# Learned estimates of DFT results for known or invented materials (not calculations)

With ML-r2SCAN with HSE06's shift, we obtain for glassy Si0.6B0.32Ba0.08O0.465N0.863 (remark: a learned potential made the glass; this method failed a lab check) a predicted optical band gap E_g from the Tauc plot of 4.61 eV.
With ML-r2SCAN with HSE06's shift, we obtain for glassy 88TiO2·12TeO2 (remark: a learned potential made the glass; this method failed a lab check) a predicted optical band gap E_g from the Tauc plot of 3.80 eV.
With ML-r2SCAN with HSE06's shift, we obtain for amorphous Hf87Mo8Si5 oxide (remark: a learned potential made the glass; this method failed a lab check) a predicted optical band gap E_g from the Tauc plot of 4.15 eV.
With ML-r2SCAN with HSE06's shift, we obtain for amorphous In29Sb9Se29Te33 (remark: a learned potential made the glass; this method failed a lab check) a predicted optical band gap E_g from the Tauc plot of 0.99 eV.
Calculations on glassy 65ZnO-35TiO2 (mol%) with ML-r2SCAN with HSE06's shift (remark: a learned potential made the glass; this method failed a lab check) yield a predicted optical band gap E_g from the Tauc plot of 3.91 eV.
With ML-r2SCAN with HSE06's shift, we obtain for amorphous In69Si31 oxynitride with 32% N (remark: a learned potential made the glass; this method failed a lab check) a predicted optical band gap E_g from the Tauc plot of 2.46 eV.
Calculations on glassy 77.3HfO2-9.1Ta2O5-9.1ZrO2-4.5La2O3 (mol%) with ML-r2SCAN with HSE06's shift (remark: a learned potential made the glass; this method failed a lab check) yield a predicted optical band gap E_g from the Tauc plot of 5.08 eV.
With ML-r2SCAN with HSE06's shift, we obtain for glassy 35.1Al2O3-64.9SrO (mol%) (remark: a learned potential made the glass; this method failed a lab check) a predicted optical band gap E_g from the Tauc plot of 4.91 eV.
Calculations on glassy 98SiO2-2Ga2O3 (mol%) with ML-r2SCAN with HSE06's shift (remark: a learned potential made the glass; this method failed a lab check) yield a predicted optical band gap E_g from the Tauc plot of 7.19 eV.
Calculations on glassy 27.4Al2O3-35.7SiO2-31.8GeO2-5.1ZrO2 (mol%) with ML-r2SCAN with HSE06's shift (remark: a learned potential made the glass; this method failed a lab check) yield a predicted optical band gap E_g from the Tauc plot of 5.24 eV.
Calculations on glassy Ge31Sb4Si49Te16 with ML-r2SCAN with HSE06's shift (remark: a learned potential made the glass; this method failed a lab check) yield a predicted optical band gap E_g from the Tauc plot of 0.69 eV.
With ML-r2SCAN with HSE06's shift, we obtain for glassy 87SiO2-8.7B2O3-4.3ZrO2 (mol%) (remark: a learned potential made the glass; this method failed a lab check) a predicted optical band gap E_g from the Tauc plot of 6.64 eV.
With ML-r2SCAN with HSE06's shift, we obtain for glassy As48Te28Se24 (remark: a learned potential made the glass; this method failed a lab check) a predicted optical band gap E_g from the Tauc plot of 0.95 eV.
Calculations on glassy 74.7SnO2-9.8In2O3-10.3SiO2-5.2Ga2O3 (mol%) with ML-r2SCAN with HSE06's shift (remark: a learned potential made the glass; this method failed a lab check) yield a predicted optical band gap E_g from the Tauc plot of 2.44 eV.
Calculations on glassy 92.5SnO2-7.5Li2O (mol%) with ML-r2SCAN with HSE06's shift (remark: a learned potential made the glass; this method failed a lab check) yield a predicted optical band gap E_g from the Tauc plot of 2.31 eV.
Calculations on glassy 37Sc2O3-63HfO2 (mol%) with ML-r2SCAN with HSE06's shift (remark: a learned potential made the glass; this method failed a lab check) yield a predicted optical band gap E_g from the Tauc plot of 5.42 eV.
With ML-r2SCAN with HSE06's shift, we obtain for amorphous Ta41Si33Nb26 oxide (remark: a learned potential made the glass; this method failed a lab check) a predicted optical band gap E_g from the Tauc plot of 4.56 eV.
Calculations on glassy 53La2O3-25Ta2O5-22Nb2O5 (mol%) with ML-r2SCAN with HSE06's shift (remark: a learned potential made the glass; this method failed a lab check) yield a predicted optical band gap E_g from the Tauc plot of 4.78 eV.
With ML-r2SCAN with HSE06's shift, we obtain for glassy As31Sb14Te55 (remark: a learned potential made the glass; this method failed a lab check) a predicted optical band gap E_g from the Tauc plot of 0.65 eV.
Calculations on glassy 56.2Al2O3-35.9TiO2-7.8HfO2 (mol%) with ML-r2SCAN with HSE06's shift (remark: a learned potential made the glass; this method failed a lab check) yield a predicted optical band gap E_g from the Tauc plot of 4.37 eV.
With ML-r2SCAN with HSE06's shift, we obtain for glassy As14Ge8Se59S19 (remark: a learned potential made the glass; this method failed a lab check) a predicted optical band gap E_g from the Tauc plot of 1.75 eV.
Calculations on amorphous As19Ge9Se72 with ML-r2SCAN with HSE06's shift (remark: a learned potential made the glass; this method failed a lab check) yield a predicted optical band gap E_g from the Tauc plot of 1.66 eV.
Calculations on amorphous Sn83Ge17 oxide with ML-r2SCAN with HSE06's shift (remark: a learned potential made the glass; this method failed a lab check) yield a predicted optical band gap E_g from the Tauc plot of 2.32 eV.
Calculations on amorphous Si57Nb19B17Al7 oxide with ML-r2SCAN with HSE06's shift (remark: a learned potential made the glass; this method failed a lab check) yield a predicted optical band gap E_g from the Tauc plot of 4.82 eV.
With ML-r2SCAN with HSE06's shift, we obtain for glassy Ga36Te64 (remark: a learned potential made the glass; this method failed a lab check) a predicted optical band gap E_g from the Tauc plot of 0.90 eV.
With ML-r2SCAN with HSE06's shift, we obtain for glassy 47.1Ta2O5-44.1SiO2-8.8GeO2 (mol%) (remark: a learned potential made the glass; this method failed a lab check) a predicted optical band gap E_g from the Tauc plot of 4.93 eV.
With ML-r2SCAN with HSE06's shift, we obtain for amorphous Co39La31Si30 oxide (remark: a learned potential made the glass; this method failed a lab check) a predicted optical band gap E_g from the Tauc plot of 4.41 eV.
Calculations on glassy Al36S42Se22 with ML-r2SCAN with HSE06's shift (remark: a learned potential made the glass; this method failed a lab check) yield a predicted optical band gap E_g from the Tauc plot of 3.10 eV.
Calculations on amorphous Ge26Ga74 with ML-r2SCAN with HSE06's shift (remark: a learned potential made the glass; this method failed a lab check) yield a predicted optical band gap E_g from the Tauc plot of 0.79 eV.
Calculations on amorphous Al60Hf40 oxynitride with 44% N with ML-r2SCAN with HSE06's shift (remark: a learned potential made the glass; this method failed a lab check) yield a predicted optical band gap E_g from the Tauc plot of 3.88 eV.
Calculations on glassy B16Ge7Te77 with ML-r2SCAN with HSE06's shift (remark: a learned potential made the glass; this method failed a lab check) yield a predicted optical band gap E_g from the Tauc plot of 0.75 eV.
Calculations on glassy As48Se23Te29 with ML-r2SCAN with HSE06's shift (remark: a learned potential made the glass; this method failed a lab check) yield a predicted optical band gap E_g from the Tauc plot of 0.95 eV.